ML estimates for possibly hypothetical materials (not calculations):

1. MoUBi₂O₆ in R3: ML-r²SCAN lowest energy among non-FM spin configurations, referenced to FM -5 meV per magnetic atom